Formula	Space group	Functional	Estimated band gap [eV]
LiGeAsTe	Pca21	ML-HSE06	1.61
Sn7WF12	R-3	ML-HSE06	1.82